A fitted model's guesses for materials that may not exist

crystal, space group, system, theory, remark, result
GaAs0.75P0.25/In0.4375Ga0.5625As0.875P0.125 interface (substrate: Al0.5625Ga0.4375P(001)), -, -, ML-HSE06+SOC, this method failed a lab check, valence band offset (first layer relative to the second layer) -0.3 eV
podlesnoite (BaCa2C2O6F2), -, V_F, ML-r²SCAN with HSE06 band edges, further charges may be stable, trap level E_t − E_v (0/-) 6.6 eV
La12Hf3B2P, P-6m2, -, ML-r²SCAN, -, shear modulus 19 GPa
tetragonal VLaKO4, "P4/nmm, tetragonal", -, ML-HSE06, -, predicted bandgap energy 2.8 eV